Task: estimate the ML-r²SCAN+rVV10 result for Y4SiSe2Cl4 [Pmmn].
Answer: conduction-band effective mass 0.49 m_0

Task: estimate the ML-r²SCAN+U+rVV10 result for V(NH3)2HP2O7·3H2O [P-1].
Answer: conduction-band effective mass 34 m_0

Task: estimate the ML-r2SCAN result for GaAm3O6 [Cmc21].
Answer: conduction-band effective mass 15.8 m_0

Task: estimate the ML-r²SCAN+rVV10 result for AlGe2As [Pmn21].
Answer: conduction-band effective mass 0.260 m_0

Task: estimate the ML-r²SCAN+rVV10 result for Cs4InSnPo5 [Pcca].
Answer: conduction-band effective mass 0.95 m_0

Task: estimate the ML-r²SCAN+U result for K2LiBiCl3F3 [P-1].
Answer: conduction-band effective mass 1.76 m_0

Task: estimate the ML-r²SCAN, without spin-orbit coupling, over all directions result for Ag2MgGeSe4 [I-4].
Answer: conduction-band effective mass 0.141 m_0

Q: What does ML-r²SCAN+rVV10 give for Rb2NpI2Br4 [I4/mmm]?
A: The conduction-band effective mass is 11.3 m_0.

Task: estimate the ML-r²SCAN+U result for Y2Ti5V3O16 [P21].
Answer: conduction-band effective mass 6.6 m_0

Task: estimate the ML-r²SCAN+rVV10 result for NaCuZrSe2S [Cmcm].
Answer: conduction-band effective mass 0.69 m_0

Task: estimate the ML-r²SCAN+rVV10 result for NaAg3TiSe4 [P-43m].
Answer: conduction-band effective mass 1.94 m_0

Task: estimate the ML-r2SCAN result for Ca4P6O19 [P-1].
Answer: conduction-band effective mass 0.56 m_0

Q: What does ML-r2SCAN give for KSb4F13 [I-4]?
A: The conduction-band effective mass is 2.19 m_0.

Q: What does ML-r²SCAN+rVV10 give for C8H10BaN2O7 [C2/c]?
A: The conduction-band effective mass is 6.4 m_0.

Task: estimate the ML-r²SCAN+U result for LiBeTiF7 [Cm].
Answer: conduction-band effective mass 25.4 m_0

Task: estimate the ML-r2SCAN result for ZnW2O5 [P3m1].
Answer: conduction-band effective mass 2.13 m_0

Q: What does ML-r²SCAN+rVV10 give for (C6H6Cu2)(C10H2N4) [P-1]?
A: The conduction-band effective mass is 3.8 m_0.

Q: What does ML-r²SCAN+U give for LiFe4Ni3As2O14 [P1]?
A: The conduction-band effective mass is 7.4 m_0.

Q: What does ML-r²SCAN+U give for ordered Mn3Si0.5Ge0.5O8 [P-1]?
A: The conduction-band effective mass is 1.56 m_0.

Q: What does ML-r2SCAN give for Rb3IrO5 [Cmcm]?
A: The conduction-band effective mass is 9.2 m_0.

Task: estimate the ML-r2SCAN result for Mg3Rh4O9 [C2/m].
Answer: conduction-band effective mass 1.38 m_0

Q: What does ML-r²SCAN+rVV10 give for CaCuSbTe3 [P21/m]?
A: The conduction-band effective mass is 0.30 m_0.

Task: estimate the ML-r²SCAN+rVV10 result for K4Th3Sn3Te3Se14 [P21].
Answer: conduction-band effective mass 0.90 m_0

Q: What does ML-r²SCAN+rVV10 give for C8H9GeO6 [P-1]?
A: The conduction-band effective mass is 5.1 m_0.